Estimates, from a fitted model

Columns: ML-estimated average volume per atom [Å³]; ML-estimated compression modulus [gigapascals]; ML-estimated thermal conductivity [W/mK]; ML-estimated energy of formation [eV/atom]
Cu10Sn4Br3 = 18.25, 64, 22.4, -0.21
DyGa3Cu2 = 16.43, 100, 30.7, -0.46
TbH2SO5Cl (space group P21/c) = 12.85, 46, 1.54, -2.04
monoclinic Cs2H2C3S2O7F6 (space group P21/c) = 15.76, 11, 0.85, -1.61
Ho2Hf4CN6 = 12.39, 220, 13.1, -1.83
AlPb = 25.0, 45, 24.0, 0.06
Mn0.9Sr0.1AgF6 = 13.43, 27, 1.01, -1.99
CsMgSbS3 = 28.5, 21, 0.70, -1.11